formula, symmetry, case, method, remark, result
titanium aluminide (101)/hafnium carbide (001) stack, -, -, ML-r2SCAN+rVV10, this method failed a lab check, work of adhesion (limited to the metal's work of cohesion) 2.62 J/m^2
Rb₂GaB₃Sb₂Te₁₂, "P2, No. 3", -, ML-DFT-r2SCAN, -, energy difference between the first and second conduction bands 0.11 eV
BaP3Ge3, R-3m, -, ML-DFT-r2SCAN, -, reflectance at a wavelength of 450 nm 39.9 %
anhydrous magnesium sulfate (MgSO₄), "Pbcn, No. 60", -, ML-DFT-r2SCAN, -, refractive index 1.590
Cs4Rb3KBr8, P-3c1, -, ML-r2SCAN+rVV10, -, m_h* (DOS) 7.8 m₀
RuCuPdGa, Pmmm, -, ML-DFT-r2SCAN, -, "minimum principal-axis bare plasma energy ħω_p,min 3.91 eV"
rubidium oxide (110) with a MgCu₂(110) overlayer, -, -, ML-r2SCAN+rVV10 with HSE06 band edges, this method failed a lab check, hole injection barrier 2.15 eV
Pd₈In₂Si, "P4/mmm, No. 123", -, ML-DFT-r2SCAN, "probably metallic, and in good metals electrons carry most of the heat", minimum lattice thermal conductivity κ_min 0.818 W/mK
Ti₃Ta₂Al₃, "Immm, No. 71", -, ML-DFT-r2SCAN, -, luminous transmittance T_lum for a 10 nm thin film 19.4 %
Zr6RuP, Pm-3, -, ML-DFT-r2SCAN, -, reflectance at a wavelength of 633 nm 63.4 %
AgAu₂Zn₈, "Immm, No. 71", -, ML-DFT-r2SCAN, -, estimated band gap in the presence of spin-orbit coupling 0.00 eV
BiSb₃S₆, "Cm, No. 8", T/K = 300, ML-r2SCAN+rVV10, -, median speed of heat-carrying phonons 1.69 km/s